{"formula": "amorphous Ge37Zn36Mo21In6 oxide", "xc": "ML-r²SCAN", "remark": "a learned potential made the glass", "low-frequency dielectric constant": 11}